Values estimated by a neural network for materials that may not exist (not simulated directly):

1. ZnCdSe (43.75% Zn)/Cd₀.₃₇₅Mg₀.₆₂₅S₀.₃₁₂₅Se₀.₆₈₇₅ heterostructure on GaSb(001): ML-HSE06 + spin-orbit coupling (remark: this method failed a lab check) conduction band lineup (second layer measured from the first layer) 0.5 eV
2. CdSSe (6.25% Se)/AlAs heterostructure on In₀.₂₅Ga₀.₇₅As(001): ML-HSE06 + spin-orbit coupling (remark: this method failed a lab check) conduction band lineup (second layer measured from the first layer) 0.8 eV
3. AlAsSb (18.75% Sb)/AlAs heterostructure on Si₀.₂₅Ge₀.₇₅(001): ML-HSE06 + spin-orbit coupling (remark: this method failed a lab check) conduction band lineup (second layer measured from the first layer) 0.0 eV
4. Al0.75Ga0.25As0.4375P0.5625/InP on GaAs(001): ML-HSE06 + spin-orbit coupling (remark: this method failed a lab check) conduction band lineup (second layer measured from the first layer) -0.2 eV
5. SiGe (81.25% Ge)/GaAs heterostructure on Ge(110): ML-HSE06 + spin-orbit coupling (remark: this method failed a lab check) conduction band lineup (second layer measured from the first layer) 0.0 eV
6. AlGaSb (31.25% Al)/MgSTe (43.75% Te) heterostructure on GaSb(001): ML-HSE06 + spin-orbit coupling (remark: this method failed a lab check) conduction band lineup (second layer measured from the first layer) 0.2 eV
7. In₀.₉₃₇₅Al₀.₀₆₂₅As₀.₈₇₅Sb₀.₁₂₅/AlSb heterostructure on InP(001): ML-HSE06 + spin-orbit coupling (remark: this method failed a lab check) conduction band lineup (second layer measured from the first layer) 0.9 eV
8. Al0.3125Ga0.6875P/Al0.875Ga0.125As0.9375P0.0625 on In0.25Ga0.75P(001): ML-HSE06 + spin-orbit coupling (remark: this method failed a lab check) conduction band lineup (second layer measured from the first layer) 0.0 eV
9. GaAsSb (93.75% Sb)/In₀.₁₈₇₅Al₀.₈₁₂₅As₀.₇₅Sb₀.₂₅ heterostructure on GaSb(110): ML-HSE06 + spin-orbit coupling (remark: this method failed a lab check) conduction band lineup (second layer measured from the first layer) 0.0 eV
10. In₀.₁₈₇₅Al₀.₆₈₇₅Ga₀.₁₂₅As/InAlP (25% In) heterostructure on GaAs(001): ML-HSE06 + spin-orbit coupling (remark: this method failed a lab check) conduction band lineup (second layer measured from the first layer) -0.3 eV
11. InP0.375Sb0.625/MgTe on InSb(001): ML-HSE06 + spin-orbit coupling (remark: this method failed a lab check) conduction band lineup (second layer measured from the first layer) 1.6 eV
12. Cd₀.₄₃₇₅Mg₀.₅₆₂₅S₀.₄₃₇₅Se₀.₅₆₂₅/AlAsP (56.25% P) heterostructure on GaAs(001): ML-HSE06 + spin-orbit coupling (remark: this method failed a lab check) conduction band lineup (second layer measured from the first layer) 0.1 eV
13. InGaP (25% In)/HgMgS (6.25% Hg) heterostructure on AlP₀.₃₁₂₅Sb₀.₆₈₇₅(001): ML-HSE06 + spin-orbit coupling (remark: this method failed a lab check) conduction band lineup (second layer measured from the first layer) 0.3 eV
14. Al0.1875Ga0.8125As0.75P0.25/Ge on GaAs(001): ML-HSE06 + spin-orbit coupling (remark: this method failed a lab check) conduction band lineup (second layer measured from the first layer) -0.2 eV
15. SiGe (71.875% Ge)/SiSn (12.5% Sn) heterostructure on Si₀.₁₂₅Ge₀.₈₇₅(001): ML-HSE06 + spin-orbit coupling (remark: this method failed a lab check) conduction band lineup (second layer measured from the first layer) -0.4 eV
16. In₀.₇₅Ga₀.₂₅As₀.₈₇₅P₀.₁₂₅/CdMgS (31.25% Cd) heterostructure on Si(001): ML-HSE06 + spin-orbit coupling (remark: this method failed a lab check) conduction band lineup (second layer measured from the first layer) 0.5 eV
17. In₀.₂₅Al₀.₇₅As₀.₁₂₅P₀.₈₇₅/Al₀.₃₁₂₅Ga₀.₆₈₇₅As₀.₅P₀.₅ heterostructure on GaAs(001): ML-HSE06 + spin-orbit coupling (remark: this method failed a lab check) conduction band lineup (second layer measured from the first layer) 0.2 eV
18. HgS/Hg0.125Mg0.875S on GaAs(110): ML-HSE06 + spin-orbit coupling (remark: this method failed a lab check) conduction band lineup (second layer measured from the first layer) 1.5 eV
19. InAsP (93.75% P)/ZnMgSe (43.75% Zn) heterostructure on AlP₀.₃₁₂₅Sb₀.₆₈₇₅(001): ML-HSE06 + spin-orbit coupling (remark: this method failed a lab check) conduction band lineup (second layer measured from the first layer) 0.6 eV
20. In0.9375Al0.0625As0.1875P0.8125/InAs on InP(001): ML-HSE06 + spin-orbit coupling (remark: this method failed a lab check) conduction band lineup (second layer measured from the first layer) -0.5 eV
21. CdS0.1875Se0.8125/Al0.125Ga0.875As0.375Sb0.625 on GaSb(001): ML-HSE06 + spin-orbit coupling (remark: this method failed a lab check) conduction band lineup (second layer measured from the first layer) 0.4 eV
22. GaAsSb (68.75% Sb)/GaPSb (68.75% Sb) heterostructure on InP(001): ML-HSE06 + spin-orbit coupling (remark: this method failed a lab check) conduction band lineup (second layer measured from the first layer) 0.1 eV
23. InAlAs (50% In)/InGaAs (87.5% In) heterostructure on AlAs₀.₀₆₂₅Sb₀.₉₃₇₅(110): ML-HSE06 + spin-orbit coupling (remark: this method failed a lab check) conduction band lineup (second layer measured from the first layer) -0.5 eV
24. In0.1875Ga0.8125As0.5625P0.4375/In0.125Al0.875As0.5Sb0.5 on GaAs(001): ML-HSE06 + spin-orbit coupling (remark: this method failed a lab check) conduction band lineup (second layer measured from the first layer) 0.0 eV
25. AlGaN (56.25% Al)/CdZnO (18.75% Cd) heterostructure on In₀.₃₁₂₅Al₀.₆₈₇₅N(0001): ML-HSE06 + spin-orbit coupling (remark: this method failed a lab check) conduction band lineup (second layer measured from the first layer) -1.3 eV
26. InGaP (93.75% In)/InP heterostructure on InP(001): ML-HSE06 + spin-orbit coupling (remark: this method failed a lab check) conduction band lineup (second layer measured from the first layer) 0.0 eV
27. In₀.₂₅Al₀.₃₇₅Ga₀.₃₇₅As/In₀.₈₇₅Al₀.₁₂₅As₀.₁₂₅P₀.₈₇₅ heterostructure on GaAs(001): ML-HSE06 + spin-orbit coupling (remark: this method failed a lab check) conduction band lineup (second layer measured from the first layer) -0.2 eV
28. InGaAs (81.25% In)/InAs heterostructure on InP(001): ML-HSE06 + spin-orbit coupling (remark: this method failed a lab check) conduction band lineup (second layer measured from the first layer) 0.0 eV
29. CdSe/InAlSb (12.5% In) heterostructure on AlSb(001): ML-HSE06 + spin-orbit coupling (remark: this method failed a lab check) conduction band lineup (second layer measured from the first layer) 1.3 eV
30. AlGaSb (37.5% Al)/InGaAs (62.5% In) heterostructure on InAs(001): ML-HSE06 + spin-orbit coupling (remark: this method failed a lab check) conduction band lineup (second layer measured from the first layer) -1.2 eV
31. SiGe (62.5% Ge)/GeSn (3.125% Sn) heterostructure on Si(001): ML-HSE06 + spin-orbit coupling (remark: this method failed a lab check) conduction band lineup (second layer measured from the first layer) 0.1 eV
32. Al0.75Ga0.25As/AlAs on InP(001): ML-HSE06 + spin-orbit coupling (remark: this method failed a lab check) conduction band lineup (second layer measured from the first layer) -0.1 eV